According to ML-r2SCAN shifted to the HSE06 gap, monoclinic potassium hexafluorostannate(IV) (P21/c) has an Abbe number Vd of 95. According to ML-r2SCAN shifted to the HSE06 gap, tetragonal RbLi3SnO4 (I41/a) has an Abbe number Vd of 35. At the ML-r2SCAN shifted to the HSE06 gap level, cubic Ca3B2N4 (Pm-3m) shows an Abbe number Vd of 23. At the ML-r2SCAN+rVV10 shifted to the HSE06 gap level, triclinic C14H11N2SmO11 (P-1) shows an Abbe number Vd of 20. At the ML-r2SCAN shifted to the HSE06 gap level, orthorhombic Ba2RaNi4GeO9 (Immm) shows an Abbe number Vd of 25. According to ML-r2SCAN shifted to the HSE06 gap, triclinic K4W3Mo3O20 (P1) has an Abbe number Vd of 25. According to ML-r2SCAN shifted to the HSE06 gap, orthorhombic LiCaLaO3 (Pnma) has an Abbe number Vd of 40. According to ML-r2SCAN+U shifted to the HSE06 gap, rhombohedral Fr2MnTi3F12 (R-3m) has an Abbe number Vd of 36.